Crystal; Space group; Case; Method; Remark; Result
Na₂Ru₃Si; #166; neutral vacant ruthenium site, Ru-rich; ML-r2SCAN; -; E_form 0.90 eV
Ca3TeS2; Cm; -; ML-r2SCAN+rVV10; without LO-TO splitting; ω_max(Γ) 276 cm⁻¹
fcc Rh; -; dilute Os solute; ML-r2SCAN; -; heat of solution ΔH_sol from the pure element 0.20 eV
Hf₂Ta₃Ga₄; #14; -; ML-r2SCAN; -; ħω_p 2.73 eV
MgAl2Br8; C2/c; -; ML-r2SCAN+rVV10; -; hole mass 5.2 m_e
amorphous Si72Al22Y6 oxide; -; -; an ML model of a learned potential; -; mass density (ρ) 2.44 g cm⁻³
BiPTeSe₂; #160; -; ML-vdW-DF3-opt2; -; formation enthalpy -0.14 eV atom⁻¹
Mn₂Co₄Pd₃Ru₃; #42; -; ML-r2SCAN; -; formation enthalpy 0.02 eV atom⁻¹
R3̄m LiPb(112̄0)/Fm3̄m Cu(100), fit 2; -; -; ML-r2SCAN+rVV10; this method failed a lab check; work per unit area to separate the interface into two free surfaces 1.84 J m-2
amorphous SiO2/HfO2 with an oxide layer of 75% La and 25% Sn; -; -; ML-r2SCAN; "a learned potential made the glass; this method failed a lab check; the HfO2 is largely crystalline"; ΔVT -0.525 V
SrCu₃Ag₂; #191; -; ML-r2SCAN; -; shear modulus G 31.0 GPa
SrIr3Ca2; P6/mmm; (11-21) surface; ML-r2SCAN; -; H adsorption energy (r2SCAN) -1.00 eV
Cu₂BeSiS₄; #121; beryllium-on-silicon antisite defect; ML-r2SCAN with HSE06 band edges; further charges may be stable; ε(0/-) − Ev 0.46 eV
NbRh in contact with SiGe(110); -; -; ML-r2SCAN; -; interfacial energy σ -0.10 J m-2
La₄Ir₂Te; #166; (011̄2) surface plane; ML-r2SCAN+rVV10; -; E_vac − EF 2.81 eV
Al3In; I4/mmm; -; ML-r2SCAN; -; formation enthalpy 0.15 eV atom⁻¹
Sr₂Zn₂O₂TeS; #156; -; ML-r2SCAN; -; shear modulus G 29.4 GPa
amorphous Si₀.₅₃Zn₀.₃₄B₀.₁₃O₀.₇₄₈N₀.₅₆₄; -; -; ML-r2SCAN with HSE06's shift; "a learned potential made the glass; this method failed a lab check"; predicted Tauc-plot optical bandgap 4.10 eV
Hf₂CO₂; #164; -; ML-r2SCAN+rVV10; -; electron effective mass m* 0.50 m_e
Hf₂Pt; #139; (100) surface plane; ML-r2SCAN; -; E_vac − EF 3.66 eV
amorphous Si₀.₈₇Zr₀.₁₃O₁.₅₃N₀.₃₁₃; -; -; ML-r2SCAN with HSE06's shift; "a learned potential made the glass; this method failed a lab check"; predicted Tauc-plot optical bandgap 4.73 eV
amorphous Si73Y27 oxynitride with 10% N; -; -; ML-r2SCAN with HSE06's shift; "a learned potential made the glass; this method failed a lab check"; predicted Tauc-plot optical bandgap 5.75 eV
NiSiTe₄; #36; -; ML-r2SCAN+rVV10; -; ħω_p 1.43 eV
interface between a-Be₀.₇Si₀.₃O₁.₃ and GaAs; -; -; ML-r2SCAN with hybrid band edges; "a learned potential made the glass; this method failed a lab check"; electron injection barrier 3.47 eV
NaNdTe₂; #227; (100) surface plane, from the bulk band edges; ML-HSE06; 4f levels left out; VBM depth below vacuum 5.19 eV
ZnSe/GaAs0.8125P0.1875 on ZnSe(001); -; -; ML-HSE06 + spin-orbit coupling; this method failed a lab check; conduction band lineup (second layer measured from the first layer) 0.00 eV
TiZr₃; #194; (112̄1) surface plane; ML-r2SCAN; -; E_vac − EF 3.58 eV
amorphous La₂₁Sb₁₉S₆₀; -; -; ML-r2SCAN with HSE06's shift; "a learned potential made the glass; this method failed a lab check"; predicted Tauc-plot optical bandgap 2.14 eV
amorphous Y92Pb8 oxide; -; -; ML-r2SCAN; a learned potential made the glass; dielectric constant κ (static) 19.1
Sc2SbN; Cmce; -; ML-r2SCAN+rVV10; -; formation enthalpy -1.57 eV atom⁻¹
Y4GeO8; Pnma; (100) surface; ML-r2SCAN+rVV10; -; VBM depth below vacuum 5.96 eV
C₁₆H₁₅BrN₂O; #2; (11̄1) surface plane, from the bulk band edges; ML-r2SCAN; -; VBM depth below vacuum 5.61 eV